Values estimated by a neural network

[ML-r2SCAN] In3Lu5B in No. 123: average linear thermal expansion coefficient at 300 K = 11 ×10⁻⁶ K⁻¹
[ML-r2SCAN, quasi-harmonic to first order] Ga2TiSc8 in No. 12: r²SCAN orientation-averaged coefficient of linear thermal expansion at 300 K = 11 ×10⁻⁶ K⁻¹